Learned estimates of DFT results for possibly hypothetical materials.

[ML-r2SCAN+rVV10 with HSE06 band edges] F-43m AlP(110) on P-31m PbSb2O6(10-12): valence band offset of the film with respect to the substrate = 1.41 eV
[ML-r2SCAN] PdIn on AlSb(001): interfacial energy γ = 0.44 J m⁻²
[ML-r2SCAN+rVV10 with HSE06 band edges] Tl(0001) deposited on litharge-structured PbO(001): electron barrier height = 0.63 eV
[ML-r2SCAN] MgGa2GeN4 [I-42m], (102) slab, from the bulk band edges: IP = 5.93 eV
[ML-r2SCAN+D3] amorphous silicon-antimony-tellurium (5 at.% Si, 8 at.% Sb and 87 at.% Te) (remark: a learned potential made the glass): formation energy per atom = 0.09 eV per atom
[ML-r2SCAN with hybrid band edges] 4H-SiC covered by amorphous Sn0.6La0.4O2.2 (remark: a learned potential made the glass; this method failed a lab check): conduction band offset of the insulator with respect to the semiconductor = -1.07 eV
[an ML model of a dielectric-dependent hybrid + spin-orbit coupling] KTaxNb1−xO3 (x = 0.75)/LaAlO3 heterojunction on PbSn0.5Ti0.5O3(001) (remark: this method failed a lab check): valence band offset of the first layer with respect to the second layer = -0.10 eV
[ML-r2SCAN+rVV10] Cs6AuCd [Amm2]: enthalpy of formation = -0.09 eV per atom
[ML-r2SCAN] La3Pt2Ga4 [C2/m]: B_0 = 82 GPa
[ML-HSE06 + spin-orbit coupling] GaAs/GaAs1−xPx (x = 0.5625) heterojunction on AlP0.875Sb0.125(001) (remark: this method failed a lab check): valence band offset of the first layer with respect to the second layer = 0.34 eV
[ML-r2SCAN+rVV10 with HSE06 band edges] ML PtSe2 in contact with CoSi2(111) (remark: this method failed a lab check): electron barrier height = 0.89 eV
[ML-r2SCAN+rVV10] Au(100) covered by Na2O(110), fit 3 (remark: this method failed a lab check): ideal work of separation = 1.18 J m⁻²
[ML-PBEsol + spin-orbit coupling] Ca4S3 [Pm-3m]: resistivity ρ at 300 K = 35.7 μΩ·cm
[ML-r2SCAN] SrMgZr4In2 [R-3m]: predicted band-gap energy = 0.00 eV
[ML-r2SCAN+U] FeTi6AsO16 [P1] (remark: without LO-TO splitting): maximum zone-center phonon frequency (no LO-TO splitting) = 839 cm⁻¹
[ML-r2SCAN+rVV10] In2SnSi3 [Imm2]: ω_p = 3.11 eV
[an ML model of the study of a defect (r2SCAN, against HSE06's band edges)] MgSiO3 [P21/c], H in an interstitial position (H(i)) (remark: further charges may be stable): defect formation energy E_f (E_F at midgap, most favorable chemical potentials) = 1.27 eV
[ML-r2SCAN] AuAl2 [Fm-3m]: mean linear CTE at 300 K = 10.1 ppm/°C
[ML-HSE06 + spin-orbit coupling] In0.625Al0.0625Ga0.3125As/Cd0.9375Mg0.0625S0.875Te0.125 heterojunction on GaAs(001) (remark: this method failed a lab check): conduction band offset of the second layer with respect to the first layer = -0.05 eV
[an ML model of a dielectric-dependent hybrid + spin-orbit coupling] β-(AlxGa1−x)2O3 (x = 0.625)/β-Al0.25In0.5Ga1.25O3 heterojunction on β-Al0.75Ga1.25O3(001) (remark: this method failed a lab check): conduction band offset of the second layer with respect to the first layer = -1.44 eV
[ML-HSE06 + spin-orbit coupling] Al0.75Ga0.25As0.25Sb0.75/AlP1−xSbx (x = 0.6875) heterojunction on InAs0.8125Sb0.1875(001) (remark: this method failed a lab check): valence band offset of the first layer with respect to the second layer = 0.13 eV
[ML-r2SCAN+rVV10] Lu2O3(110) covered by KH(110) (remark: this method failed a lab check): ideal work of separation = 1.03 J m⁻²
[ML-r2SCAN+U] Mg3Si8NiO20 [Cc]: enthalpy of formation = -2.98 eV per atom
[ML-r2SCAN+rVV10 with HSE06 band edges] K2SO4(100)/LaTaO4(100) heterointerface: valence band offset of the film with respect to the substrate = -0.80 eV
[ML-r2SCAN+rVV10] V(110) deposited on orthorhombic perovskite-structured YAlO3(100) (remark: this method failed a lab check): ideal work of separation = 2.29 J m⁻²
[ML-HSE06] CdGaPSe [Pca21], (010) slab, from the bulk band edges: IP = 5.73 eV
[ML-r2SCAN] ScCuPd [Imma]: ω_p = 4.36 eV
[ML-r2SCAN+rVV10 with HSE06 band edges] Ir(111) deposited on ilmenite-structured MgTiO3(0001): electron barrier height = 3.01 eV
[ML-HSE06 + spin-orbit coupling] AlAs/In0.25Al0.3125Ga0.4375As0.375P0.625 heterojunction on GaAs(001) (remark: this method failed a lab check): valence band offset of the first layer with respect to the second layer = -0.14 eV
[ML-LDA] SmScC2 [R-3m]: shear modulus μ = 76 GPa
[ML-r2SCAN] EuSi(BO3)2 [R-3]: electron band mass = 0.89 m_0
[ML-r2SCAN with hybrid band edges] 4H-SiC covered by amorphous SixZr1−xO2 (x = 0.8) (remark: a learned potential made the glass; this method failed a lab check): conduction band offset of the insulator with respect to the semiconductor = 2.38 eV